Calculated results with some random noise added

monoclinic InGaZnO$_{4}$ (P2/m, monoclinic), Ga$_\text{Zn}$-V$_\text{Zn}$ associate, chemically ordered alloy
functional: approximate HSE06
complex binding energy (positive means attraction) for (Ga$_\text{Zn}$–V$_\text{Zn}$)′ from Ga$_\text{Zn}^{•}$ + V$_\text{Zn}$′′: 1.33 eV

HfO2 (Pca21), C on O's site next to a vacancy of O
functional: approximate HSE06
remark: the host may rearrange around C_O–v_O(+8); C_O–v_O(+8) may not be converged; the host may rearrange around C_O–v_O(+6); C_O–v_O(+6) may not be converged
(+8/+6) charge transition level above the VBM: 1.37 eV

rutile TiO2 (P42/mnm), F on O's site next to Mg on Ti's site
functional: approximate HSE06
remark: sensitive to the host's soft mode
complex binding energy (positive means attraction) for (F$_\text{O}$–Mg$_\text{Ti}$)′ from F$_\text{O}^{•}$ + Mg$_\text{Ti}$′′: 0.13 eV

α-Al2O3 (R-3c), N on O's site next to interstitial H
functional: approximate HSE06
(+2/+1) charge transition level above the VBM: 0.72 eV

c-Si, Ga$_\text{Si}$-S$_\text{Si}$ associate
functional: approximate HSE06
complex binding energy (positive means attraction) for (Ga$_\text{Si}$–S$_\text{Si}$)$^{×}$ from Ga$_\text{Si}$′ + S$_\text{Si}^{•}$: 1.21 eV

alpha-quartz SiO2 (P3221), B on Si's site next to Zr on Si's site
functional: approximate HSE06
remark: the host may rearrange around B_Si–Zr_Si(+1)
(+1/0) charge transition level above the VBM: 0.59 eV

beta-Si$_{3}$N$_{4}$ (P6$_{3}$/m, hexagonal), C$_\text{N}$-Ge$_\text{Si}$ associate
functional: approximate HSE06
complex binding energy (positive means attraction) for (C$_\text{N}$–Ge$_\text{Si}$)′ from C$_\text{N}$′ + Ge$_\text{Si}^{×}$: 0.14 eV

tetragonal HfSiO$_{4}$ (I4$_{1}$/amd, tetragonal), Si$_\text{Hf}$-Ti$_\text{Hf}$ associate
functional: approximate HSE06
complex binding energy (positive means attraction) for (Si$_\text{Hf}$–Ti$_\text{Hf}$)′ from Si$_\text{Hf}^{×}$ + Ti$_\text{Hf}$′: 0.83 eV

HfZrO4 (Pc), N on O's site next to Y on Hf's site, an ordered alloy
functional: approximate HSE06
complex binding energy (positive means attraction) for neutral defects: 2.05 eV

monoclinic ZrO$_{2}$, Ta$_\text{Zr}$-H$_\text{i}$ associate
functional: approximate HSE06
complex binding energy (positive means attraction) for (Ta$_\text{Zr}$–H$_\text{i}$)$^{••}$ from Ta$_\text{Zr}^{•}$ + H$_\text{i}^{•}$: -0.07 eV

A-La$_{2}$O$_{3}$, Sr$_\text{La}$-H$_\text{i}$ associate
functional: approximate HSE06
remark: the host may rearrange around Sr_La–H_i(+1)
(+1/0) charge transition level above the VBM: 0.76 eV

wurtzite AlN, point defect C$_\text{N}$
functional: approximate HSE06
(+1/0) charge transition level above the VBM: 0.83 eV

zinc blende CdTe, interstitial In (In$_\text{i}$) diffusion, q=+3
functional: approximate r2SCAN
remark: In r2SCAN a form with the displaced host atom further from the guest, or the host further rearranged, lies up to 0.6 eV below the lowest compact form
3D migration energy barrier E$_{m}$: 1.23 eV

monoclinic Ga$_{2}$O$_{3}$, S$_\text{O}$-Sn$_\text{Ga}$ associate
functional: approximate HSE06
complex binding energy (positive means attraction) for (S$_\text{O}$–Sn$_\text{Ga}$)$^{•••}$ from S$_\text{O}^{••}$ + Sn$_\text{Ga}^{•}$: -1.26 eV

rhombohedral LaAlO$_{3}$ (R$\bar{3}$c, rhombohedral), Sr$_\text{La}$-V$_\text{Al}$ associate
functional: approximate HSE06
complex binding energy (positive means attraction) for (Sr$_\text{La}$–V$_\text{Al}$)′′′′ from Sr$_\text{La}$′ + V$_\text{Al}$′′′: -0.32 eV

cubic Y2O3 (Ia-3), Ca on Y's site next to Si on Y's site
functional: approximate HSE06
complex binding energy (positive means attraction) for (Ca$_\text{Y}$–Si$_\text{Y}$)′′ from Ca$_\text{Y}$′ + Si$_\text{Y}$′: -0.22 eV